Rough figures, taken from calculations and perturbed at random

Formula; Symmetry; System; Theory; Remark; Result
polar orthorhombic HfO2; Pca2_1, #29; Sc_Hf-Mg_Hf; approximate hybrid DFT (HSE06); the host may rearrange around Mg_Hf(+1); association energy ((Mg_Hf–Sc_Hf)[0] from Mg_Hf[+] + Sc_Hf[-], energy cost of separating the pair) 0.88 eV
α-quartz SiO2; P3221; Al on Si's site next to C on Si's site; approximate hybrid DFT (HSE06); -; association energy ((Al_Si–C_Si)[+] from Al_Si[0] + C_Si[+], energy cost of separating the pair) 0.75 eV